1. tetragonal K5TeSe2 (I4/m): ML-r²SCAN modulus of elasticity in shear 10 GPa
2. Re2Co21B6 (Fm-3m), (221) surface: ML-r²SCAN WF 4.7 eV
3. amorphous Hf51Zr40Ti9 oxide: ML-r2SCAN+rVV10 (remark: a learned potential made the glass) density 7.4 g/cc
4. monoclinic Mn5Ga2Ni5Sb2 (C2/m): ML-r2SCAN+rVV10 compression modulus 119 GPa